Neural-network predictions

ML-HSE06 with spin–orbit coupling run on In₀.₉₃₇₅Ga₀.₀₆₂₅As₀.₅₆₂₅Sb₀.₄₃₇₅/In₀.₁₈₇₅Al₀.₃₁₂₅Ga₀.₅Sb heterojunction, strained to AlSb (001) (remark: this method failed a lab check) finished: CBO (In₀.₁₈₇₅Al₀.₃₁₂₅Ga₀.₅Sb relative to In₀.₉₃₇₅Ga₀.₀₆₂₅As₀.₅₆₂₅Sb₀.₄₃₇₅) = 0.90 eV
ML-HSE06 with spin–orbit coupling run on Ga₀.₅In₀.₅P/Al₀.₀₆₂₅In₀.₉₃₇₅P heterojunction, strained to InP (001) (remark: this method failed a lab check) finished: CBO (In₀.₉₃₇₅Al₀.₀₆₂₅P relative to In₀.₅Ga₀.₅P) = -0.10 eV
ML-HSE06 with spin–orbit coupling run on Al₀.₃₁₂₅Ga₀.₆₈₇₅As₀.₈₇₅P₀.₁₂₅/In₀.₅Al₀.₅As₀.₇₅P₀.₂₅ heterojunction, strained to GaAs (001) (remark: this method failed a lab check) finished: CBO (In₀.₅Al₀.₅As₀.₇₅P₀.₂₅ relative to Al₀.₃₁₂₅Ga₀.₆₈₇₅As₀.₈₇₅P₀.₁₂₅) = -0.11 eV
ML-HSE06 with spin–orbit coupling run on Al0.8125Ga0.1875N/In0.375Al0.625N on Al0.4375Ga0.5625N(0001) (remark: this method failed a lab check) finished: CBO (In₀.₃₇₅Al₀.₆₂₅N relative to Al₀.₈₁₂₅Ga₀.₁₈₇₅N) = -1.46 eV